ScB2/ZnSe(001) interface
functional: ML-r²SCAN with HSE06 band edges
remark: this method failed a lab check
φ_Bn: 0.66 eV

triclinic Ba2LaGaSe5 (P-1)
functional: ML-hybrid DFT (HSE06)
ε_inf: 5.53

LiDy2Hf2AgO8 (P42/m)
functional: ML-DFT (r2SCAN)
electron effective mass: 0.77 m_0

ZrSe3(101) [P21/m] deposited on TiN(100) [Fm-3m]
functional: ML-r²SCAN+rVV10
remark: this method failed a lab check
ideal work of separation (W_sep): 1.04 J/m^2